{"compound": "ordered Cd0.5Zn0.5Se", "space_group": "P3_221, #154", "method": "ML-r2SCAN+rVV10", "directionally averaged lattice thermal conductivity κl at 300 K for a monoisotopic composition (Peierls–Boltzmann equation, r2SCAN) [W/mK]": 1.3}
{"compound": "Cu3Mo2O8(OH)2", "space_group": "P-1, #2", "system": "temperature: 300", "method": "ML-r²SCAN", "directionally averaged lattice thermal conductivity κl at 300 K for a monoisotopic composition (Peierls–Boltzmann equation, r2SCAN) [W/mK]": 2.1}